tetragonal Na₂MgSbI in No. 129, magnesium on the antimony site by ML-DD-RSH-CAM (remark: further charges may be stable) => (0/1-) defect level above the top of the valence band 1.8 eV
monoclinic Ag₂ZrS₃ (010) surface in No. 9 by ML-r2SCAN => surface energy γ 0.4 J/m²
rhombohedral CaHf₂Be₃ (101̄1) surface in No. 166 by ML-r2SCAN => surface energy γ 1.2 J/m²
K3TlTaO3F3 in I4mm by ML-HSE06 => estimated VBM–CBM gap 3.4 eV
amorphous In23Sn12Te65 by ML-r²SCAN with HSE06's shift (remark: a learned potential made the glass; this method failed a lab check) => estimated Tauc gap energy E_T 0.6 eV
MoB on ZnTe(001) by ML-r2SCAN => interface energy E_int 2.0 J/m²
a-Si–Al–Te–O (18 at.% Si, 15.4 at.% Al, 2.5 at.% Te and 64.1 at.% O) by ML-r²SCAN+rVV10 (remark: a learned potential made the glass) => modulus of elasticity in tension 80 GPa
2L-Ta₂PtS₆ by ML-r²SCAN+rVV10 (remark: this method failed a lab check) => work of adhesion (W_ad) 0.34 J/m²
In₀.₁₈₇₅Al₀.₁₂₅Ga₀.₆₈₇₅As–AlAs heterointerface, coherently strained to (001)-oriented GaAs by ML-HSE06 + SOC (remark: this method failed a lab check) => valence-band edge of In₀.₁₈₇₅Al₀.₁₂₅Ga₀.₆₈₇₅As above that of AlAs 0.6 eV
tetragonal CaFe₄Sn₄Ge₂ in No. 121 by ML-r2SCAN => shear elastic modulus 46 GPa
amorphous Si89Ti11 oxide by ML-r2SCAN (remark: a learned potential made the glass) => estimated E_g including tail states 4.1 eV
orthorhombic TlCuUSe₃ in No. 63 by ML-r²SCAN+rVV10 => hole effective mass m_h* 4 mₑ
cubic Ba₄SrNb₃S₁₂ in No. 229 by ML-r2SCAN => shear elastic modulus 34 GPa
Lu₀.₉Ti₀.₁O₀.₉₄N₀.₄/4H-SiC gate stack by ML-r²SCAN with hybrid band edges (remark: a learned potential made the glass; this method failed a lab check) => conduction band discontinuity (Lu₀.₉Ti₀.₁O₀.₉₄N₀.₄ minus 4H-SiC) -0.2 eV
tetragonal InAlN₂ (110) surface in No. 122, from the bulk band edges by ML-r2SCAN => valence band maximum below the vacuum level 5.8 eV
Sr₃Ni/ZrO₂, with 4.5 O/nm² at the interface by ML-r2SCAN (remark: a learned potential made the glass) => unrelaxed interfacial separation energy per unit area 3.1 J/m²
monoclinic Tl₂O₂(O₂) in No. 12 by ML-HSE06 => static k value 13
glassy Al₀.₅La₀.₃Si₀.₂O₁.₆ by ML-HSE06 (remark: a learned potential made the glass) => estimated E_g including tail states 5.5 eV
Fm-3m Pt(111) on Fm-3m LuN(100) by ML-r²SCAN+rVV10 with HSE06 band edges (remark: this method failed a lab check) => E_c − E_F at the interface 0.3 eV
F-43m ZnS(110) on P42/mmc PtS(101) by ML-r²SCAN+rVV10 (remark: this method failed a lab check) => ideal work of separation (W_sep) 0.7 J/m²
BeGa/HfO₂ by ML-r2SCAN (remark: a learned potential made the glass; this method failed a lab check) => effective gate work function φ_m,eff 3.6 eV
triclinic Hf₇C₈ (11̄2) surface in No. 2 by ML-r2SCAN => surface energy γ 1.8 J/m²
tetragonal Ti₄AgAu (001) surface in No. 123 by ML-r2SCAN => WF 4.2 eV
orthorhombic ScHf₅P₅ in No. 65 by ML-r2SCAN => ρ(300 K) 32 μΩ-cm